Estimates, from a fitted model

Columns: ML-estimated band gap E_g [eV]; ML-estimated θ_D [kelvin]
La0.85Y0.15F3 | 8.7 356
P$_2$MoO$_6$ [No. 136] | 2.7 406
BiP(SI)$_2$ | 1.6 140
BaCoSeF | 1.3 248
CsPbI1.69Br1.31 | 2.1 110
Cs$_2$MoO$_{0.79}$Br$_{5.21}$ | 1.2 111
Ca2FeBrO3 [P4/nmm] | 2.2 364
LiP4O11 | 7.9 462
Ga$_{0.03}$Ge$_{0.997}$S$_{0.97}$ | 1.6 271
Na$_6$ZnO$_4$ | 3.4 441
OSn$_{0.16}$Sr$_{0.84}$ | 3.6 378
Li$_{0.5}$Zr$_{1.5}$Zn$_{0.5}$Ga$_{0.5}$N$_3$ | 2.7 512
CeFe3.88Mn0.12P12 [No. 204] | 0.09 658
Sr$_2$HN | 1.9 324
K0.3Na4.7SiAs3 | 1.5 261
LiSn$_2$N$_3$ | 2.0 467